Machine-learning estimates, not calculations

{"compound": "monoclinic HfO2", "system": "N_i interstitial beside a vacancy on the hafnium site", "method": "ML-estimated HSE06", "binding energy of the -2 complex [eV]": 4.74}
{"compound": "alpha-quartz SiO2", "space_group": "P3221", "system": "complex of B on the Si site and a Fe interstitial", "method": "ML-HSE06", "pair binding energy for a Fermi level at mid-gap [eV]": 1.79}
{"compound": "cubic GaAs", "system": "Ba on Ga's site next to Ga on As's site", "method": "estimated HSE06", "binding energy of the pair in charge state +1 [eV]": 1.18}
{"compound": "2H-AlN", "system": "substitutional Sn on the Al sublattice beside a Ge atom occupying an Al site", "method": "ML-HSE06", "Fermi-level-dependent binding energy at the valence band's top [eV]": -0.55}
{"compound": "4H-SiC", "space_group": "P63mc", "system": "complex of Cl replacing a Si atom and a H atom at an interstitial site", "method": "estimated HSE06", "binding energy (Fermi level at mid-gap) [eV]": 1.83}
{"compound": "bulk 2H-WSe2", "system": "substitutional Nb on the W sublattice beside Nb on the W site", "method": "ML-estimated HSE06", "fixed-charge binding energy (q = -1) [eV]": -0.16}
{"compound": "θ-Al2O3", "system": "complex of a Hf atom occupying an Al site and Zn on the Al site", "method": "ML-HSE06", "fixed-charge binding energy (q = 0) [eV]": 0.68}
{"compound": "crystalline InGaZnO4, with Ga and Zn ordered in rows", "system": "B on Zn's site next to La on Ga's site", "method": "ML-predicted HSE06", "binding energy of the pair in charge state +2 [eV]": 0.42}
{"compound": "silicon", "system": "Pt_Si substitutional defect with one Ag atom in place of a host Si atom as its nearest neighbour", "method": "ML-HSE06", "binding energy at E_F = mid-gap [eV]": 1.54}
{"compound": "cubic BN", "system": "single Ge atom replacing B immediately neighbouring one Cu atom in an interstitial position", "method": "ML-estimated HSE06", "binding energy of the neutral pair [eV]": 2.83}
{"compound": "wurtzite GaN", "space_group": "P63mc", "system": "1NN complex of the Zn_Ga substitutional defect with the Ba-on-Ga substitution", "method": "estimated HSE06", "pair binding energy at total charge 0 [eV]": 0.86}
{"compound": "alpha-CaF2", "system": "C_Ca-Mg_Ca pair", "method": "ML-HSE06", "pair binding energy (C_Ca(-4) + Mg_Ca(-1) → C_Ca–Mg_Ca(-5)) [eV]": 0.44}
{"compound": "β-Si3N4", "system": "first-neighbour pair formed by the Se-on-N substitution and Mg occupying one Si site", "method": "estimated HSE06", "pair binding energy at total charge -1 [eV]": 1.66}
{"compound": "zircon, ZrSiO4", "system": "lutetium substituting for zirconium beside substitutional carbon on the oxygen sublattice", "method": "ML-estimated HSE06", "binding energy of the complex formed via C_O(0) + Lu_Zr(-1) → C_O–Lu_Zr(-1) [eV]": 0.03}
{"compound": "beta-Ga2O3", "system": "C in place of one Ga atom paired with an extra, interstitial Cr atom", "method": "surrogate HSE06", "binding energy (positive if they attract) (Fermi level at the conduction band's bottom) [eV]": 1.75}
{"compound": "zinc-blende InP", "system": "Ga in place of one P atom next to substitutional Sc on the In sublattice", "method": "ML-estimated HSE06", "energy released by the reaction Ga_P(-1) + Sc_In(0) → Ga_P–Sc_In(-1) [eV]": 0.13}
{"compound": "germanium", "system": "Si replacing a Ge atom paired with Zn in place of one Ge atom", "method": "surrogate HSE06", "binding energy (positive if they attract) (Fermi level at the valence band's top) [eV]": -0.05}
{"compound": "molybdenite (MoS2)", "space_group": "P63/mmc", "system": "nearest-neighbor pair of a vacancy on the Mo site and As substituting for S", "method": "estimated HSE06", "binding energy for E_F pinned at the valence band's top [eV]": 1.75}
{"compound": "cubic diamond (C)", "system": "interstitial Co next to interstitial H", "method": "ML-HSE06", "binding energy when E_F lies at the valence band's top [eV]": -0.73}
{"compound": "monoclinic ZrO2", "system": "Cl_O-Fe_Zr pair", "method": "surrogate HSE06", "fixed-charge binding energy (q = 0) [eV]": 0.96}
{"compound": "HfZrO4", "space_group": "Pc", "system": "nearest-neighbour configuration of the Be-on-Hf substitution and the N_i defect, an ordered alloy", "method": "ML-estimated HSE06", "binding energy (positive if they attract) (between neutral defects) [eV]": 4.52}
{"compound": "anatase TiO2", "system": "substitutional B on the Ti site immediately neighbouring the W-on-Ti substitution", "method": "ML-estimated HSE06", "binding energy (attraction positive) for B_Ti(+1) + W_Ti(+2) → B_Ti–W_Ti(+3) [eV]": 0.19}
{"compound": "bixbyite In2O3", "space_group": "Ia-3", "system": "substitutional I on the O site directly beside the Y_In substitutional defect", "method": "ML-estimated HSE06", "binding energy (positive if they attract) (Fermi level at the host's own trapped hole's level) [eV]": 0.26}
{"compound": "wurtzite ZnO", "space_group": "P63mc", "system": "Cu_Zn-C_i complex", "method": "estimated HSE06", "binding energy (positive if they attract) (Cu_Zn(0) + C_i(+2) → Cu_Zn–C_i(+2)) [eV]": 0.71}